# Machine-learning estimates for known or invented materials (not calculations)

With ML-DFT (r2SCAN), we obtain for a neutral Y vacancy in YIr2Ge2 (I4/mmm) (Y-rich) an energy of formation with atoms fixed at their unrelaxed positions of 3.98 eV.